Estimated by a model fitted to DFT

* corundum (Al2O3), Sc–Y defect pair (Sc_Al–Y_Al): ML-predicted HSE06 binding energy (positive if they attract) (between neutral defects) 0.11 eV
* zinc-blende ZnTe, Al–O defect pair (Al_Zn–O_Te): ML-HSE06 binding energy (positive if they attract) (Al_Zn(+1) + O_Te(0) + 2 e⁻ → Al_Zn–O_Te(-1)) 0.41 eV
* m-HfO2, Nb–O defect pair (Nb_Hf–O_Hf): estimated HSE06 binding energy (positive if they attract) (Nb_Hf(+1) + O_Hf(+1) → Nb_Hf–O_Hf(+2)) 0.18 eV
* sinoite (Si2N2O), Sn–vacancy defect pair (Sn_Si–v_N): ML-HSE06 (remark: shallow levels aren't counted) transition level below conduction band (0/-1) 3.4 eV
* 4H-SiC in #186, Mn_i diffusion, charge state +2: ML-estimated r²SCAN migration barrier 2.78 eV
* monoclinic Ga2O3, Cr–O defect pair (Cr_i–O_i): surrogate HSE06 binding energy (positive if they attract) (Fermi level at mid-gap) 0.7 eV
* α-quartz SiO2 in #154, Sb_i diffusion, charge state +5: surrogate r²SCAN migration barrier 1.68 eV
* CaF2 in Fm-3m, Br migration by the interstitial mechanism, fluorite-type, charge -1: ML-estimated r²SCAN migration barrier 0.87 eV
* beta-Si3N4 in #176, C–C defect pair (C_i–C_i): surrogate HSE06 binding energy (positive if they attract) (C_i(0) + C_i(0) → C_i–C_i(0)) 3.68 eV
* wurtzite GaN, F–Cu defect pair (F_N–Cu_i): estimated HSE06 binding energy (positive if they attract) (Fermi level at mid-gap) -0.84 eV
* wurtzite BeO, Si–Zr defect pair (Si_Be–Zr_Be): ML-HSE06 binding energy (positive if they attract) (Si_Be(0) + Zr_Be(+1) → Si_Be–Zr_Be(+1)) 1.35 eV
* monoclinic ZrO2, Ni–Re defect pair (Ni_Zr–Re_Zr): ML-HSE06 binding energy (positive if they attract) (Ni_Zr(-2) + Re_Zr(0) → Ni_Zr–Re_Zr(-2)) 0.18 eV
* cubic BAs, Cr–Cu defect pair (Cr_i–Cu_i): ML-estimated HSE06 binding energy (positive if they attract) (Fermi level at the conduction band's bottom) 0.83 eV
* zinc-blende GaAs in #216, vacancy–F defect pair (v_Ga–F_i): ML-predicted HSE06 binding energy (positive if they attract) (between neutral defects) 1.59 eV
* C in #227, Si–Te defect pair (Si_C–Te_C): ML-HSE06 binding energy (positive if they attract) (Fermi level at mid-gap) -1.25 eV
* rutile GeO2 in P42/mnm, Br on O's site next to interstitial Ni: ML-estimated HSE06 binding energy (positive if they attract) (Fermi level at mid-gap) -0.31 eV
* rutile SnO2 in #136, S_i diffusion, charge state 0: surrogate r²SCAN migration barrier 0.74 eV
* ordered Hf0.5Zr0.5O2 in #7, La–vacancy defect pair (La_Zr–v_Zr), an ordered alloy: ML-HSE06 (remark: shallow levels aren't counted) transition level above valence band (-3/-5) 2.26 eV
* diamond cubic Si in Fd-3m, Se on Si's site next to Sr on Si's site: ML-estimated HSE06 (remark: shallow levels aren't counted) transition level above valence band (+1/0) 0.41 eV
* A-La2O3, C–W defect pair (C_O–W_La): ML-HSE06 binding energy (positive if they attract) (C_O(+6) + W_La(+2) → C_O–W_La(+8)) -0.86 eV
* In2O3 in Ia-3, He migration by the interstitial mechanism, bixbyite, charge +2: ML-r²SCAN migration barrier 1.16 eV
* cubic Y2O3 in #206, As–Si defect pair (As_O–Si_O): ML-HSE06 (remark: shallow levels aren't counted) transition level above valence band (+3/+1) 2.83 eV
* 2H-MoS2 in P63/mmc, C on Mo's site next to Lu on Mo's site: surrogate HSE06 binding energy (positive if they attract) (C_Mo(-1) + Lu_Mo(-1) → C_Mo–Lu_Mo(-2)) 0.38 eV
* MgO in Fm-3m, Ag on Mg's site next to Sn on Mg's site: surrogate HSE06 binding energy (positive if they attract) (Ag_Mg(-1) + Sn_Mg(+2) → Ag_Mg–Sn_Mg(+1)) 0.98 eV